Crystal, Symmetry, System, Theory, Remark, Result
tetragonal MoSi2 (001) on top of rhombohedral LaCuO2 (01-12), -, -, ML-r2SCAN+rVV10 with HSE06 band edges, this method failed a lab check, electron barrier 1.25 eV
V6As3P9O40, C222_1, -, ML-HSE06 hybrid DFT, -, electronic permittivity 3.30
CaCuTeO5, C2/c, -, ML-HSE06 hybrid DFT, -, predicted band gap 3.38 eV
ordered Hg0.5Zn0.5S, P-4m2, "Li incorporated on the Hg sublattice, optimal growth conditions for forming the defect", ML-r2SCAN with HSE06 band edges, further charges may be stable, formation energy with Fermi level in mid gap 0.10 eV
"amorphous germanium hafnium aluminum oxide (Hf/(Ge+Hf+Al) = 0.19, Al/(Ge+Hf+Al) = 0.02)", -, -, ML-r2SCAN+rVV10, a learned potential made the glass, Young's modulus 60 GPa
Sr2MgAs2, Cmc2_1, C incorporated on the As sublattice, ML-r2SCAN+rVV10 with HSE06 band edges, further charges may be stable, transition level above valence band (0/-1) 0.75 eV
Cr2W2O9, C2/m, Cl incorporated on the O sublattice, ML-r2SCAN with HSE06 band edges, further charges may be stable, transition level above valence band (+1/0) 2.49 eV
Tl2HfS2, R-3m, -, ML-r2SCAN meta-GGA, -, resistivity at 300 K 50 μΩ cm
BaMgP2, P2/m, C incorporated on the P sublattice, ML-HSE06 hybrid DFT, further charges may be stable, transition level above valence band (0/-1) 0.85 eV
Cr3Ba/amorphous HfO2, -, -, ML-r2SCAN meta-GGA, a learned potential made the glass; this method failed a lab check, effective work function 3.30 eV
"cubic ScN (100) deposited on hexagonal GaN (0001)B, fit 3", -, -, ML-r2SCAN+rVV10 with HSE06 band edges, -, valence offset (film less substrate) 1.40 eV
PdH on AlGaN2(10-10), -, -, ML-r2SCAN meta-GGA, -, interface energy 0.97 J/m²
Sr2FeGa3(10-10) slab, P6_3/mmc, -, ML-r2SCAN meta-GGA, -, work function 2.46 eV
Ba3Pb6Te2Se7, P-31m, "single Pb ↔ Ba site swap, charge: 0", ML-r2SCAN+rVV10, -, energy to exchange two nearby atoms -0.04 eV
K4Li4Mn3RhF24, Pc, -, ML-HSE06 hybrid DFT, -, electronic permittivity 2.28
CaMg2Nb4Fe4O18, P1, -, ML-r2SCAN+U, -, hole mass 36 m_e